Learned estimates of DFT results for possibly hypothetical materials (not simulated directly)

We ran ML-r2SCAN meta-GGA on Cd2HfO4 in No. 95 and found that its average linear thermal expansivity at room temperature is 5.7 ppm/K. When BeZnBSe3 in No. 14 is calculated with ML-r2SCAN+rVV10, quasi-harmonic to first order, the direction-averaged linear expansion coefficient αL(300 K) computed with the r2SCAN functional is 8.7 ppm/K.